Rough figures, taken from calculations and perturbed at random

Q: What does approximate r²SCAN give for Co<sub>i</sub> diffusion in monoclinic ZrO<sub>2</sub> (q = +2, unpaired electrons: 1) (remark: If the spin changes on the way, to 3 unpaired electrons, the barrier in r2SCAN could be as low as 2.90 eV; If the spin changes on the way, to 3 unpaired electrons, the barrier in HSE06 could be as low as 2.59 eV)?
A: The migration barrier (along [1 0 1]) is 2.7 eV.

Task: estimate the approximate HSE result for carbon on the oxygen site adjacent to carbon on the oxygen site in monoclinic HfO<sub>2</sub> (remark: C_O–C_O(+4) has rearranged away from the named sites; a level of C_O–C_O may be missing).
Answer: binding energy (positive if they attract) (C_O(+1) + C_O(+3) → C_O–C_O(+4)) 4.2 eV

Q: What does approximate HSE give for an interstitial hydrogen atom adjacent to an interstitial hydrogen atom in ZB GaAs?
A: The binding energy (positive if they attract) (Fermi level at mid-gap) is 1.95 eV.

Task: estimate the approximate HSE result for F on S's site next to Ta on Mo's site in 2H-MoS2 (P63/mmc).
Answer: binding energy (positive if they attract) (F_S(0) + Ta_Mo(-1) → F_S–Ta_Mo(-1)) 0.46 eV

Q: What does approximate HSE give for nitrogen on the oxygen site adjacent to an yttrium monovacancy in bixbyite Y<sub>2</sub>O<sub>3</sub> (remark: N_O–v_Y(-4) may not be converged)?
A: The binding energy (positive if they attract) (N_O(-1) + v_Y(-3) → N_O–v_Y(-4)) is -1.14 eV.

Q: What does approximate HSE give for aluminum on the hafnium site adjacent to carbon on the oxygen site in ordered Hf<sub>0.5</sub>Zr<sub>0.5</sub>O<sub>2</sub> (Pc, no. 7) (ordered alloy structure)?
A: The binding energy (positive if they attract) (Al_Hf(-1) + C_O(+1) → Al_Hf–C_O(0)) is 1.48 eV.

Q: What does approximate HSE give for a vacancy of Al next to a vacancy of O in alpha-Al2O3 (R-3c) (remark: the host may rearrange around v_Al–v_O(+2); v_Al can rearrange into a lower defect)?
A: The binding energy (positive if they attract) (v_Al(0) + v_O(+2) → v_Al–v_O(+2)) is 1.8 eV.

Q: What does approximate HSE give for a substitutional gallium dopant adjacent to a substitutional tellurium dopant in diamond cubic Si?
A: The binding energy (positive if they attract) (Ga_Si(-1) + Te_Si(+1) → Ga_Si–Te_Si(0)) is 0.94 eV.

Q: What does approximate HSE give for germanium on the silicon site adjacent to germanium on the silicon site in 4H-SiC (P6<sub>3</sub>mc, no. 186)?
A: The binding energy (positive if they attract) (Fermi level at the conduction band's bottom) is -0.14 eV.

Q: What does approximate HSE give for hafnium on the silicon site adjacent to sulfur on the oxygen site in α-quartz SiO<sub>2</sub> (remark: Hf_Si–S_O(+3) may not be converged; the host may rearrange around Hf_Si–S_O(+2))?
A: The transition level above valence band (+3/+2) is 0.85 eV.

Q: What does approximate HSE give for beryllium on the aluminum site adjacent to calcium on the aluminum site in wurtzite AlN (P6<sub>3</sub>mc, no. 186)?
A: The binding energy (positive if they attract) (Be_Al(0) + Ca_Al(0) → Be_Al–Ca_Al(0)) is 0.92 eV.

Q: What does approximate HSE give for aluminum on the silicon site adjacent to yttrium on the zirconium site in zircon-type ZrSiO<sub>4</sub>?
A: The binding energy (positive if they attract) (Al_Si(-1) + Y_Zr(-1) → Al_Si–Y_Zr(-2)) is -0.01 eV.

Q: What does approximate HSE give for silver on the zinc site adjacent to magnesium on the zinc site in wurtzite ZnO?
A: The transition level below conduction band (+1/0) is 2.23 eV.

Q: What does approximate HSE give for carbon on the nitrogen site adjacent to phosphorus on the nitrogen site in alpha-GaN?
A: The binding energy (positive if they attract) (C_N(0) + P_N(0) → C_N–P_N(0)) is 0.34 eV.

Q: What does approximate HSE give for phosphorus on the silicon site adjacent to a silicon-on-nitrogen antisite defect in beta-Si<sub>3</sub>N<sub>4</sub> (remark: some electrons of P_Si–Si_N(-4) may be the host's own; P_Si–Si_N(-4) may not be converged; P_Si–Si_N can rearrange into a lower defect; the host may rearrange around P_Si–Si_N(-4); some electrons of P_Si(-3) may be the host's own)?
A: The binding energy (positive if they attract) (P_Si(-3) + Si_N(-1) → P_Si–Si_N(-4)) is 3.39 eV.

Task: estimate the approximate r²SCAN result for Hf<sub>i</sub> diffusion in fluorite-type CaF<sub>2</sub> (q = +2, unpaired electrons: 2).
Answer: migration barrier (in all three dimensions) 3.06 eV

Q: What does approximate HSE give for carbon on the oxygen site adjacent to hafnium on the gallium site in β-Ga<sub>2</sub>O<sub>3</sub> (remark: C_O–Hf_Ga(+5) may not be converged; the host may rearrange around C_O–Hf_Ga(+5))?
A: The binding energy (positive if they attract) (C_O(+4) + Hf_Ga(+1) → C_O–Hf_Ga(+5)) is -2.02 eV.

Q: What does approximate HSE give for hafnium on the indium site adjacent to nitrogen on the oxygen site in bixbyite In<sub>2</sub>O<sub>3</sub>?
A: The binding energy (positive if they attract) (Hf_In(+1) + N_O(0) → Hf_In–N_O(+1)) is 0.27 eV.

Task: estimate the approximate HSE result for silicon on the antimony site adjacent to a gallium monovacancy in GaSb-I (remark: Si_Sb–v_Ga can rearrange into a lower defect).
Answer: transition level below conduction band (-1/-2) -0.16 eV

Task: estimate the approximate HSE result for niobium on the tungsten site adjacent to an interstitial hydrogen atom in 2H-WSe<sub>2</sub>.
Answer: binding energy (positive if they attract) (Fermi level at the valence band's top) 0.92 eV